Estimates from a network trained on simulations for possibly hypothetical materials

Ac2Al (space group Pnma, no. 62), neutral vacant Al site, Al-rich regime / ML-r²SCAN / energy of formation: 1.44 eV
HfTe2/single-layer GeS / ML-r²SCAN+rVV10 / work per unit area to rigidly separate the interface: 0.27 J/m^2
Si0.96875Sn0.03125/Al0.1875Ga0.8125As0.75P0.25 on GaAs(001) / ML-HSE06 with spin–orbit coupling (remark: this method failed a lab check) / ΔEv (Si0.96875Sn0.03125 relative to Al0.1875Ga0.8125As0.75P0.25): 0.12 eV
LiPrO2 (space group P21/c, no. 14), F replacing O / ML-HSE (remark: further charges may be stable; 4f levels left out) / transition level ε(0/+1) measured from the VBM: 4.65 eV
SrSiP2 (2 1 1) (space group P41212, no. 92), from the bulk band edges / ML-r²SCAN+rVV10 / ionisation energy: 4.62 eV
Nb2SiB (space group P63/mmc, no. 194) / ML-GGA-PBEsol / electrical resistivity at 300 K: 22.6 uOhm cm
junction between BiYO3 and LaLuO3, coherently strained to (001)-oriented KTaO3 / an ML model of a dielectric-dependent hybrid with spin–orbit coupling (remark: this method failed a lab check) / ΔEv (BiYO3 relative to LaLuO3): 0.60 eV
film of a-Zr0.9Lu0.1O1.95 on GaN / ML-r²SCAN with hybrid band edges (remark: a learned potential made the glass; this method failed a lab check) / conduction band offset (barrier for electrons): 1.33 eV
RbBeInCl4 (space group P21/m, no. 11) / ML-r²SCAN+rVV10 / me*: 0.97 m₀
Li2In3BC2N2 (space group Pnma, no. 62) / ML-r²SCAN / estimated Eg: 0.73 eV
junction between Al0.3125Ga0.6875As0.0625Sb0.9375 and In0.1875Al0.8125As0.25Sb0.75, coherently strained to (110)-oriented Cd0.125Mg0.875Se / ML-HSE06 with spin–orbit coupling (remark: this method failed a lab check) / ΔEc (In0.1875Al0.8125As0.25Sb0.75 relative to Al0.3125Ga0.6875As0.0625Sb0.9375): -0.03 eV
Li2O (space group P42/m), interstitial O / ML-r²SCAN with HSE06 band edges (remark: further charges may be stable) / transition level ε(0/+1) measured from the VBM: 0.62 eV
Si0.71Al0.16Sc0.13O1.067N0.525 glass / an ML model of a learned potential / mass per unit volume: 2.78 g/cm^3
CoSnGe (space group Cmce), (010) surface / ML-r²SCAN / electron work function: 4.50 eV
cubic Co2MnSi(111)/tetragonal W5Si3(110) junction / ML-r²SCAN+rVV10 (remark: this method failed a lab check) / separation work: 5.34 J/m^2
Ga44Ge13Te25S18 glass / ML-r²SCAN with HSE06's shift (remark: a learned potential made the glass; this method failed a lab check) / estimated Tauc band gap: 0.96 eV